Estimated by a model fitted to DFT

At the estimated HSE06 level, C<sub>i</sub>-Na<sub>Hf</sub> in hafnium(IV) oxide (HfO<sub>2</sub>) (Pca2<sub>1</sub>, #29) (remark: shallow levels aren't counted) shows a (+1/−3) level relative to the valence band maximum of 3.86 eV.